Predictions of a model fitted to DFT for real and hypothetical materials.

* Pd5CuTe (P4/mmm): ML-PBEsol bulk resistivity at room temperature 13.2 μΩ-cm
* Dy3Al9Cu16Ni2Pd8 (I4/mmm): ML-PBEsol + spin-orbit coupling bulk resistivity at room temperature 19.9 μΩ-cm
* Cs3Cu3Si4Tc27Ni3As6 (P-43m): ML-r2SCAN bulk resistivity at room temperature 95 μΩ-cm
* V₄C₂SbS (#15): ML-r2SCAN bulk resistivity at room temperature 59 μΩ-cm
* Ti₄AuGaC₂ (#187): ML-r2SCAN bulk resistivity at room temperature 25.7 μΩ-cm
* Na₂Pd₃P (#212): ML-PBEsol + spin-orbit coupling bulk resistivity at room temperature 53 μΩ-cm
* ZrNi6Si4 (P21/m): ML-r2SCAN bulk resistivity at room temperature 40.3 μΩ-cm
* V5InGeRh (P1): ML-r2SCAN bulk resistivity at room temperature 133 μΩ-cm
* Sc₃B₂N₆ (#139): ML-PBEsol + spin-orbit coupling bulk resistivity at room temperature 42.0 μΩ-cm
* Hf3Ta18Co10Pd5 (P2/m): ML-r2SCAN bulk resistivity at room temperature 109 μΩ-cm
* SrLaZn₄ (#44): ML-PBEsol bulk resistivity at room temperature 71 μΩ-cm
* Os₂Rh₃ (#139): ML-r2SCAN bulk resistivity at room temperature 8.5 μΩ-cm
* BaAg2Al3 (P6/mmm): ML-r2SCAN bulk resistivity at room temperature 17.1 μΩ-cm
* Zr₄₈CoSi₁₅ (#12): ML-r2SCAN bulk resistivity at room temperature 180 μΩ-cm
* Co₈Rh (#139): ML-PBEsol bulk resistivity at room temperature 3.64 μΩ-cm
* cubic Laves phase CaRh₂: ML-PBEsol bulk resistivity at room temperature 59 μΩ-cm